Output of a DFT surrogate for real and hypothetical materials:

Crystal & Space group & System & Theory & Result \\
\hline
monoclinic Y$_{2}$GeS$_{5}$ & P2$_{1}$/c & - & ML-DFT (r2SCAN) & effective mass of a hole (m*$_{h}$) 1.4 m0 \\
CuAgAsS3O13 & I-4 & - & ML-DFT (r2SCAN) & effective mass of a hole (m*$_{h}$) 6 m0 \\
Cs2WCl6 & Fm-3m & - & ML-r2SCAN+U+rVV10 & effective mass of a hole (m*$_{h}$) 6 m0 \\
Cd2SeS & R3m & - & ML-r2SCAN+rVV10 & effective mass of a hole (m*$_{h}$) 0.8 m0 \\
Fr2Zr(NbO4)2 & P-3m1 & - & ML-DFT (r2SCAN) & effective mass of a hole (m*$_{h}$) 5 m0 \\
Sc2GeS5 & C2/m & - & ML-r2SCAN, averaged at 300 K, over all directions & direction-averaged hole mass 1.1 m0 \\
orthorhombic Sr$_{9}$Mg$_{3}$Bi$_{4}$Sb$_{4}$ & Pnma & - & ML-r2SCAN+rVV10 & effective mass of a hole (m*$_{h}$) 0.5 m0 \\
tetragonal Rb$_{4}$Sb$_{2}$O$_{5}$ & P4/n & - & ML-r2SCAN+rVV10 & effective mass of a hole (m*$_{h}$) 5 m0 \\
cubic MgCoIn$_{2}$F$_{6}$ & Fm$\bar{3}$m & - & ML-r2SCAN+U & effective mass of a hole (m*$_{h}$) 3 m0 \\
GdZrO4 & P-1 & - & ML-DFT (r2SCAN) & effective mass of a hole (m*$_{h}$) 4 m0 \\
Cu2MnSiSeTe3 & Pc & carriers: holes & ML-HSE06 with spin-orbit coupling where it matters, averaged at 300 K, over all directions & average effective mass of holes with the HSE06 hybrid functional 0.7 m0 \\
triclinic K$_{2}$VSnHgTe$_{2}$S$_{4}$ & P$\bar{1}$ & - & ML-r2SCAN+rVV10 & effective mass of a hole (m*$_{h}$) 4 m0 \\